Rough figures, taken from calculations and perturbed at random

At the approximate HSE06 level, Au on Si's site next to S on Si's site in c-Si shows a ε(0/-1) referenced to the valence band edge of 1.31 eV.
At the approximate HSE06 level, a nearest-neighbor pair of zirconium on the silicon site and nitrogen on the oxygen site in α-quartz SiO2 shows a location of ε(+1/0) above the valence band edge of 2.14 eV.
At the approximate HSE06 level, B on Be's site next to Li on Be's site in wurtzite BeO (P63mc) (remark: some electrons of B_Be–Li_Be(-4) may be the host's own; B_Be–Li_Be(-4) may not be converged) shows a thermodynamic -2/-4 level above the valence band of 8.45 eV.
According to approximate HSE06, the V_W-H_i complex in bulk 2H-WSe2 has a transition level for 0/-1 relative to the VBM of 0 eV.
According to approximate HSE06, a complex of F substituting for O and a Hf vacancy in HfZrO4 (Pc) (an ordered alloy) (remark: the host may rearrange around F_O–v_Hf(0); F_O–v_Hf can rearrange into a lower defect) has a ε(0/-3) − E_V of 1.16 eV.
At the approximate HSE06 level, a nearest-neighbor pair of zirconium at an aluminum site and carbon in place of one aluminum atom in sapphire (Al2O3) (remark: C_Al–Zr_Al(0) has rearranged away from the named sites) shows a +2/0 ionization level above the VBM of 4.03 eV.
At the approximate HSE06 level, a complex of a vacant O site and a H_i interstitial in β-Ga2O3 (C2/m) (remark: the atom fills the vacancy) shows a transition level above valence band (+3/+1) of 2.36 eV.
At the approximate HSE06 level, the F_O substitutional defect paired with a single N vacancy at nearest-neighbour distance in orthorhombic Si2N2O (remark: F_O–v_N(0) can rearrange into a lower defect; F_O–v_N can rearrange into a lower defect) shows a position of the +2/0 level above the VBM of 2.03 eV.